Machine-learning estimates, not calculations

| Formula | Symmetry | Case | Theory | Migration barrier [eV] |
|---|---|---|---|---|
| zinc-blende boron arsenide | F-43m | H_i migration, q=-1 | ML-estimated HSE06 | 1.15 |